Surrogate-model predictions

- P63/mmc Ti2AlN(0001) on Imm2 Cu2SnTe3(010): ML-r²SCAN+rVV10 work of separation W$_{sep}$ 2.8 J m-2
- I41/amd YSi2(001) on I4/mmm Y2BiO2(001): ML-r²SCAN+rVV10 work of separation W$_{sep}$ 2.5 J m-2
- P6$_{3}$/mmc Mg(0001)/P$\bar{3}$m1 ZrTe$_{2}$(0001) interface: ML-r²SCAN+rVV10 work of separation W$_{sep}$ 0.6 J m-2
- P2$_{1}$2$_{1}$2$_{1}$ GeF$_{2}$(100)/P2$_{1}$/c TaON(100) interface: ML-r²SCAN+rVV10 work of separation W$_{sep}$ 0.8 J m-2
- I4/mcm W$_{2}$B(101)/Pbcm TlF(100) interface: ML-r²SCAN+rVV10 (remark: this method failed a lab check: work of separation) work of separation W$_{sep}$ 1 J m-2
- C2/c CaGa$_{4}$O$_{7}$(20$\bar{1}$)/Pnma BiF$_{3}$(100) interface: ML-r²SCAN+rVV10 work of separation W$_{sep}$ 1.5 J m-2
- Fm$\bar{3}$m Li$_{2}$O(111)/P4$_{2}$/mnm ZnF$_{2}$(101) interface: ML-r²SCAN+rVV10 work of separation W$_{sep}$ 0.6 J m-2
- Cu$_{3}$Au(111) bonded to CaCO$_{3}$(10$\bar{1}$4): ML-r²SCAN+rVV10 (remark: this method failed a lab check: a work of adhesion's change between two substrates) work of separation W$_{sep}$ 0.6 J m-2
- P6/mmm BaAg$_{5}$(10$\bar{1}$0)/I4/mcm Co$_{2}$B(110) interface: ML-r²SCAN+rVV10 work of separation W$_{sep}$ 2.7 J m-2
- P6$_{3}$/mmc Sr(10$\bar{1}$1)/P$\bar{6}$2m Pd$_{2}$Si(10$\bar{1}$0) interface: ML-r²SCAN+rVV10 work of separation W$_{sep}$ 2.2 J m-2
- Pm$\bar{3}$n Mo$_{3}$Ga(110)/P4/mbm Nb$_{3}$Si$_{2}$(110) interface: ML-r²SCAN+rVV10 work of separation W$_{sep}$ 5.3 J m-2
- Li(110) bonded to ε-TaN-structured TaN(11$\bar{2}$0): ML-r²SCAN+rVV10 (remark: this method has passed no lab check, and failed one on pairs that react) work of separation W$_{sep}$ 2.2 J m-2
- P2$_{1}$2$_{1}$2$_{1}$ As$_{2}$O$_{5}$(100)/Fm$\bar{3}$m PbS(100) interface: ML-r²SCAN+rVV10 work of separation W$_{sep}$ 1.3 J m-2
- P4132 Nb3Al2C(110) on P63/m Ti3Se4(10-10): ML-r²SCAN+rVV10 work of separation W$_{sep}$ 2.1 J m-2
- P4/nmm TaMoN(001)/F$\bar{4}$3m ScAuSn(100) interface: ML-r²SCAN+rVV10 (remark: this method failed a lab check: work of separation) work of separation W$_{sep}$ 1.2 J m-2
- RuAl(110) bonded to α-cristobalite-structured SiO$_{2}$(111): ML-r²SCAN+rVV10 (remark: this method failed a lab check: a work of adhesion's change between two substrates) work of separation W$_{sep}$ 1 J m-2